Estimated by a model fitted to DFT

## film of SrPd₂(100) on CaZrO₃(010)
ML-r²SCAN+rVV10 results
remark: this method failed a lab check: work of separation
W_sep: 1.5 J/m^2

## film of Hf₅Ge₃(101̄1) on DyCl₃(010)
ML-r²SCAN+rVV10 results
remark: this method failed a lab check: work of separation
W_sep: 1.2 J/m^2

## film of V₂O₅(001) on YPO₄(100)
ML-r²SCAN+rVV10 results
W_sep: 0.5 J/m^2

## film of TiTe₂(0001) on cubic ZnS(111)A
ML-r²SCAN+rVV10 results
remark: this method failed a lab check: work of separation
W_sep: 0.3 J/m^2

## film of Al(100) on BiSe₂(100)
ML-r²SCAN+rVV10 results
remark: this method failed a lab check: work of separation
W_sep: 1.3 J/m^2

## Fm-3m TiN(100) on Fm-3m Co2FeAl(100)
ML-r²SCAN+rVV10 results
W_sep: 2.7 J/m^2

## Sc(0001) bonded to CaO(110)
ML-r²SCAN+rVV10 results
remark: this method failed a lab check: a work of adhesion's change between two substrates
W_sep: 1.9 J/m^2

## Cmcm ZrSi2(010) on Fm-3m CaF2(110)
ML-r²SCAN+rVV10 results
remark: this method failed a lab check: work of separation
W_sep: 1.3 J/m^2